VFe/GaN(000$\bar{1}$) Schottky junction; ML-r²SCAN with HSE06 band edges (remark: this method failed a lab check); Φ$_{Bn}$: 0.66 eV
PdSb on InGaAs2(001); ML-r²SCAN with HSE06 band edges (remark: this method failed a lab check); Φ$_{Bn}$: 0.03 eV
IrSn on Ge(001); ML-r²SCAN with HSE06 band edges (remark: this method failed a lab check); Φ$_{Bn}$: 0.67 eV
Ti$_3$Rh$_5$/AlN(10$\bar{1}$0) Schottky junction; ML-r²SCAN with HSE06 band edges (remark: this method failed a lab check); Φ$_{Bn}$: 2.80 eV
ScNi$_2$/Ge(111) Schottky junction; ML-r²SCAN with HSE06 band edges (remark: this method failed a lab check); Φ$_{Bn}$: 0.39 eV
SrGe/6H-SiC(000$\bar{1}$) Schottky junction; ML-r²SCAN with HSE06 band edges (remark: this method failed a lab check); Φ$_{Bn}$: 2.28 eV
Bi/AlN(000$\bar{1}$) Schottky junction; ML-r²SCAN with HSE06 band edges (remark: this method failed a lab check); Φ$_{Bn}$: 3.38 eV
V on AlGaN2(10-10); ML-r²SCAN with HSE06 band edges (remark: this method failed a lab check); Φ$_{Bn}$: 1.44 eV
BaGe on AlN(0001); ML-r²SCAN with HSE06 band edges (remark: this method failed a lab check); Φ$_{Bn}$: 1.57 eV
Ta/3C-SiC(001) Schottky junction; ML-r²SCAN with HSE06 band edges (remark: this method failed a lab check); Φ$_{Bn}$: 0.27 eV
TiTe/c-BN(110) Schottky junction; ML-r²SCAN with HSE06 band edges (remark: this method failed a lab check); Φ$_{Bn}$: 2.82 eV
NbGe2 on O-terminated diamond(001); ML-r²SCAN with HSE06 band edges (remark: this method failed a lab check); Φ$_{Bn}$: 3.43 eV
MgLa/InAlAs$_2$(001) Schottky junction; ML-r²SCAN with HSE06 band edges (remark: this method failed a lab check); Φ$_{Bn}$: 0.12 eV
TiIr/SiGe(001) Schottky junction; ML-r²SCAN with HSE06 band edges (remark: this method failed a lab check); Φ$_{Bn}$: 0.57 eV
LaPt$_5$/β-Ga$_2$O$_3$(001) Schottky junction; ML-r²SCAN with HSE06 band edges (remark: this method failed a lab check); Φ$_{Bn}$: 0.62 eV
Ta3B4 on 4H-SiC(0001); ML-r²SCAN with HSE06 band edges (remark: this method failed a lab check); Φ$_{Bn}$: 0.95 eV